# Learned estimates of DFT results for materials that may not exist (not simulated directly)

crystal & symmetry & case & theory & result \\
\hline
Mn2SnS & I-42d, No. 122 & point defect Va_Sn^×, Sn-rich growth conditions & ML-r²SCAN+rVV10 & change in net magnetisation 0.29 μ_B \\
AlH32C24N2O10 & P63, No. 173 & - & ML-r²SCAN+rVV10 & estimated minimum vertical gap between the valence and conduction bands 2.62 eV \\
SrV(BO3)2 & C2/c, No. 15 & - & ML-r²SCAN & single-crystal elastic constant C33 178 GPa \\
Mo2NiPd6 & Fmmm, No. 69 & - & ML-r²SCAN & Pugh's ratio B/G 2.63 \\